Read every value below as a machine-learned estimate of what the stated method would give, not as a calculation or measurement. Some random noise has been added.

The ML-r2SCAN+rVV10 prediction for the separation energy per unit area (after relaxation, impurity kept on the side that minimizes the energy) of NiSi2(111) coated with TiAl(101), with 9.0 atoms of P per square nanometre at the boundary (remark: this method has passed no lab check, and failed one on pairs that react) is 1.6 J m-2.
When Fe(110) on NiGe(011) with a sheet density of 1.9e14 S atoms per cm² between them (remark: not checked against measurements) is treated with ML-r²SCAN, the impurity-modified work of separation is 2.41 J m-2.
The predicted relaxed adhesion energy (work per area to split the interface, minimized over which surface keeps the impurity) for a film of Cu(111) on LiF(110) with C at 7.2 atoms per nm² at the interface (remark: not checked against measurements), using ML-r²SCAN, is 0.1 J m-2.
System: In(101) in contact with VC(001) across an interface containing a sheet density of 1.4e15 F atoms per cm² (remark: this method has passed no lab check, and failed one on pairs that react); functional: ML-r2SCAN+rVV10; relaxed separation work (lower of the values for leaving the impurity on the film or on the substrate): 1.07 J m-2.
Result for Pd(111) bonded to baddeleyite-type ZrO2(-111) with a sheet density of 2.3e14 S atoms per cm² in between (remark: this method failed a lab check: a work of adhesion's change between two substrates), ML-r2SCAN+rVV10 level, relaxed adhesion energy (work per area to split the interface, minimized over which surface keeps the impurity): 1.0 J m-2.
Applied to a film of Ru(0001) on baddeleyite-type HfO2(001) with B at a dose of 8.8e14 cm^-2 at the interface (remark: not checked against measurements), ML-r²SCAN gives the separation energy per unit area (after relaxation, impurity kept on the side that minimizes the energy) as about 1.56 J m-2.
In this work, the relaxed interfacial work of separation for In(101) bonded to N-ended tungsten carbide-type TaN(0001) with Cl impurities at 1.0e15 cm⁻² in between (remark: this method has passed no lab check, and failed one on pairs that react) at the ML-r2SCAN+rVV10 level is about 0.3 J m-2.
The predicted relaxed separation energy per unit area for an overlayer of Mo(110) on VB(101) with Cl at 0.40 monolayer coverage at the buried interface (remark: this method has passed no lab check, and failed one on pairs that react), using ML-r2SCAN+rVV10, is about 0.35 J m-2.
Going by ML-r²SCAN, the impurity-modified work of separation for an overlayer of Pd(001) on baddeleyite-type HfO2(-111) with S at 0.89 monolayer coverage at the buried interface (remark: not checked against measurements) should be 0.1 J m-2.
If ML-r2SCAN+rVV10 is used for In(101) bonded to Mo-ended SrMoO3(001) with C at a dose of 7.6e14 cm^-2 in between (remark: this method has passed no lab check, and failed one on pairs that react), the resulting impurity-modified work of separation is about 0.62 J m-2.
Using ML-r²SCAN, we find that the relaxed work of adhesion for the Na(110)/Si-ended CoSi(111) boundary decorated with 12.8 atoms of C per square nanometre (remark: not checked against measurements) is 1.7 J m-2.
